Estimates, from a fitted model

# ML-estimated band gap [eV]; ML-estimated bulk modulus [GPa]; ML-estimated volume per atom [Å³/atom]; ML-estimated energy of formation [eV/atom]
Bi1.47Sb0.53Te2S, 0.28, 41.0, 30.9, -0.20
K2InGaTe4, 1.6, 18.8, 33.0, -0.81
Li2HfV2O8, 3.0, 72, 12.41, -2.75
Na2Zn(SiSe3)2 (I4/mcm), 2.9, 24.7, 25.3, -0.87
Ba2ScMn3BiS8, 1.4, 57, 23.0, -1.49
SrMg1.4Cd0.6As2, 1.4, 49.9, 25.1, -0.96
ZnZrN2, 2.5, 174, 12.35, -1.17
Ca3Si3Bi2O12, 3.8, 91, 13.27, -2.80
HoPr3Pb2O8, 3.2, 92, 16.53, -2.97
CsPbBr2.5Cl0.5, 2.5, 15.9, 38.2, -1.46
CuGa0.54In0.46Se2, 1.3, 61, 23.0, -0.55
CuSbPbS0.92Se2.08 (Pmn21, no. 31), 1.0, 34.0, 24.8, -0.35
Co(LaO3)2 (P42/mnm, no. 136), 1.0, 119, 13.04, -2.54
LaMoN3 (R3c, no. 161), 1.1, 158, 12.84, -1.04
In2SiPbS6, 2.2, 35.6, 23.4, -0.73
NaVGeO4, 2.1, 97, 11.61, -2.28
Sb0.5As0.5F3, 5.1, 11.4, 16.66, -2.21
InP0.97Sb0.03, 1.3, 68, 25.6, -0.34
AlBaLaO4, 5.9, 111, 14.99, -3.53
LiTiAg3S4, 2.1, 41.0, 21.7, -0.78
Ge3As3Ir, 0.8, 112, 19.22, -0.34
NbAsO4, 3.1, 57, 13.21, -2.20
Zn0.71Fe0.29S, 2.3, 68, 19.72, -0.88
NaCaSb (Pnma, no. 62), 1.4, 32.8, 29.2, -0.91
CsYb0.75Lu0.25ZnS3, 2.7, 34.7, 26.2, -1.73
Ba3Ce3In2As7O28, 3.5, 78, 14.83, -2.37
Mn0.97Fe1.23Co0.75O4, 1.4, 169, 10.50, -1.74
Hg3AsO4I, 2.6, 48.4, 18.85, -0.80
HgGa4Sb3.96Y0.04Te (R3m), 0.48, 54, 29.4, -0.22
CsY(TeO3)2, 3.6, 32.6, 18.83, -2.05
Cs2Ge(AsS3)2, 2.3, 15.1, 29.1, -0.71
Ba0.97Sr0.03H2, 3.6, 30.3, 18.42, -0.63